Rough figures, taken from calculations and perturbed at random.

For a system consisting of a tetragonal TiAl(101)/rhombohedral Bi2Te3(0001) junction (remark: this method failed a lab check: work of separation), the approximate r2SCAN+rVV10 work of interfacial separation is about 1.36 J/m².
Question: For a silicon–vacancy defect pair (Si_Al–V_Al) in AlAs (remark: Si_Al–v_Al can rearrange into a lower defect; v_Al can rearrange into a lower defect), what is the complex binding energy (neutral pair from neutral constituents, energy released on pairing) in approximate HSE06? Answer: about 2.1 eV.
The E(impurity in Si0.5Ge0.5) − E(impurity in Ge) for phosphorus replacing germanium or silicon at the interface of Si0.5Ge0.5 grown on (001)-oriented germanium (1.55 × 10¹⁴ atoms per square centimeter) (remark: the alloy is an ordered stand-in), according to approximate HSE06, is -0.36 eV.
When the Be-for-Al or Be-for-In substitution at the heterointerface of In0.5Al0.5As on (001)-oriented InP (1.43 × 10¹⁴ atoms per square centimeter) is treated with approximate HSE06, the interfacial segregation energy relative to bulk In0.5Al0.5As is about -0.1 eV.
